Surrogate-model predictions

Within estimated r2SCAN+rVV10, cubic lanthanum monosulfide (100) on top of orthorhombic CaAg(001) is found to have an ideal work of separation of 0.86 J/m^2.
Within estimated r2SCAN+rVV10, tetragonal Nb4N5(100) on top of orthorhombic titanium monoboride (210) is found to have an ideal work of separation of 2.94 J/m^2.